Predictions of a model fitted to DFT for possibly hypothetical materials:

When CaPbV2O8 [Cc] is calculated with ML-r2SCAN, the Poisson ratio is 0.32.
We ran ML-r2SCAN on orthorhombic Zr3Pd3ZnAl2 [Amm2] and found that its resistivity–mean free path product along the best axis is 9 ×10⁻¹⁶ Ω m².